Estimates, from a fitted model

Among its properties, Fd$\bar{3}$m CsSc$_{0.8}$W$_{1.2}$O$_6$ has an ML-estimated band gap energy of 4.27 eV.
For Ca$_2$HfSi$_4$O$_{12}$: ML-estimated band gap ≈ 7.3 eV
Just to confirm, the room-temperature ML-estimated polycrystalline bulk modulus of Rb$_2$Sb$_2$Rh [Cmcm] is 18.7 GPa.
We take the ML-estimated bulk modulus of Ir$_{0.04}$Fe$_{0.96}$ to be 160 GPa.
In addition, the ML-estimated formation enthalpy of AgRhF$_4$ is -1.57 eV per atom.
Chapter 3 focuses on CrInRh (F$\bar{4}$3m), with an ML-estimated lattice thermal conductivity of 6.5 W/(m K).
> what's the room-temperature ML-estimated band gap of Ca$_{1.14}$Mg$_{0.987}$Fe$_{0.01}$Mn$_{0.002}$C$_2$O$_{5.861}$?
4.14 eV
Recall: the ML-estimated E_g of GeO3Ti is 3.0 eV.